Estimates for ideal, clean interfaces

* film of Mg(0001) on N-terminated Ti₃AlN(111): estimated r2SCAN+rVV10 (remark: this method has passed no lab check, and failed one on pairs that react) work of separation 1.9 J/m²
* cubic ScAl₃(111) on a hexagonal BaNiO₃(10-10) substrate: estimated r2SCAN+rVV10 (remark: this method failed a lab check: work of separation) work of separation 3.6 J/m²
* cubic CdSe(110) on a tetragonal Ba₃SiO₅(112) substrate: estimated r2SCAN+rVV10 work of separation 0.7 J/m²
* ζ-Fe2N-type V₂C(010) on a cubic Rb₂Te(111) substrate: estimated r2SCAN+rVV10 (remark: this method failed a lab check: work of separation) work of separation 1 J/m²
* cubic Laves phase NdMg₂(110) on a hexagonal MoS₂(0001) substrate: estimated r2SCAN+rVV10 (remark: this method failed a lab check: work of separation) work of separation 1.2 J/m²
* P63/mmc PtSb(10-11) on P-62m Pd2Ge(10-10): estimated r2SCAN+rVV10 work of separation 2.5 J/m²
* CaCu5-type ThIr₅(11-21) on a tetragonal La₂O₂Te(101) substrate: estimated r2SCAN+rVV10 (remark: this method failed a lab check: work of separation) work of separation 1.8 J/m²
* cubic Rb₂Te(110) on a cubic CoCr₂O₄(110) substrate: estimated r2SCAN+rVV10 work of separation 1.1 J/m²
* Pm-3m ScAl3(100) on Ia-3 Pr2O3(100): estimated r2SCAN+rVV10 (remark: this method failed a lab check: work of separation) work of separation 1.4 J/m²
* fcc Cu(111) on a trigonal SrMg₂Sb₂(10-11) substrate: estimated r2SCAN+rVV10 (remark: this method failed a lab check: work of separation) work of separation 1.4 J/m²
* film of NiAl(110) on Ti-terminated Ti₅Si₃(0001): estimated r2SCAN+rVV10 (remark: this method has passed no lab check, and failed one on pairs that react) work of separation 2.7 J/m²
* Pm-3n Mo3Ga(110) on P4/nmm ZrS(001): estimated r2SCAN+rVV10 work of separation 2.2 J/m²
* cubic FeRh(110) on a cubic CsBr(110) substrate: estimated r2SCAN+rVV10 (remark: this method failed a lab check: work of separation) work of separation 0.6 J/m²
* cubic TmAu(110) on a tetragonal Sr₃SiO₅(110) substrate: estimated r2SCAN+rVV10 (remark: this method failed a lab check: work of separation) work of separation 1.4 J/m²
* I4/mcm Ba3SiO5(110) on R-3 CaPtF6(01-12): estimated r2SCAN+rVV10 work of separation 1.3 J/m²
* hexagonal Co(0001) on a grossite CaAl₄O₇(100) substrate: estimated r2SCAN+rVV10 (remark: this method failed a lab check: work of separation) work of separation 0.8 J/m²
* Fm-3m ScB12(110) on R-3c InF3(10-14): estimated r2SCAN+rVV10 (remark: this method failed a lab check: work of separation) work of separation 3.1 J/m²
* Pm-3m RuAl(111) on Pm-3m SmRh(111): estimated r2SCAN+rVV10 work of separation 4.2 J/m²
* film of Mg(0001) on NaTaO₃(001): estimated r2SCAN+rVV10 (remark: this method failed a lab check: a work of adhesion's change between two substrates) work of separation 0.8 J/m²
* orthorhombic Sr₂Si(100) on an orthorhombic Si₂N₂O(110) substrate: estimated r2SCAN+rVV10 work of separation 2.5 J/m²
* Ca(001) on Li2CO3(001) (zabuyelite structure): estimated r2SCAN+rVV10 (remark: this method failed a lab check: a work of adhesion's change between two substrates) work of separation 0.6 J/m²
* orthorhombic LaRh(010) on a tetragonal Zr₃Te(100) substrate: estimated r2SCAN+rVV10 work of separation 2 J/m²
* trigonal TiTe₂(0001) on a cubic Cs₂TeCl₆(111) substrate: estimated r2SCAN+rVV10 (remark: this method failed a lab check: work of separation) work of separation 0.2 J/m²
* tetragonal K₂HgO₂(001) on a trigonal Pr₂O₂S(01-11) substrate: estimated r2SCAN+rVV10 work of separation 0.6 J/m²
* P63/mmc Ti2AlN(0001) on Pnma SrH2(100): estimated r2SCAN+rVV10 (remark: this method failed a lab check: work of separation) work of separation 2.2 J/m²
* tetragonal Sr₄As₂O(001) on an orthorhombic Sr₂SnS₄(010) substrate: estimated r2SCAN+rVV10 work of separation 0.9 J/m²
* tetragonal NbP(103) on a trigonal Ac₂O₃(01-11) substrate: estimated r2SCAN+rVV10 (remark: this method failed a lab check: work of separation) work of separation 1.2 J/m²
* hexagonal Ta₂AlC(0001) on a cubic MgPd(111) substrate: estimated r2SCAN+rVV10 work of separation 3.8 J/m²
* hexagonal LaCu₂(10-11) on a TaN(11-20) (P-6m2) substrate: estimated r2SCAN+rVV10 work of separation 3 J/m²
* Pnma SrY2O4(001) on Pnma P2O5(100): estimated r2SCAN+rVV10 work of separation 0.7 J/m²
* tetragonal Pt₂Si(101) on a trigonal ThCu₂P₂(10-11) substrate: estimated r2SCAN+rVV10 (remark: this method failed a lab check: work of separation) work of separation 2.1 J/m²
* orthorhombic YSi(010) on a tetragonal SrS₂(112) substrate: estimated r2SCAN+rVV10 (remark: this method failed a lab check: work of separation) work of separation 1.7 J/m²